Estimated by a model fitted to DFT

Calculations on F on O's site next to interstitial N in anatase TiO2 with ML-estimated HSE06 yield a binding energy (positive if they attract) (F_O(+1) + N_i(+2) → F_O–N_i(+3)) of -0.12 eV.